Machine-learning estimates for real and hypothetical materials (not first-principles results):

| Crystal | Symmetry | System | Functional | Result |
|---|---|---|---|---|
| FH6InO6Te | R3 | - | ML-r²SCAN+rVV10 | electron effective mass m* 1.52 m0 |
| La6Rh5 | P3m1 | La/Rh site exchange, charge: 0 | ML-r2SCAN | ΔE for site exchange of a nearby atom pair 3.02 eV |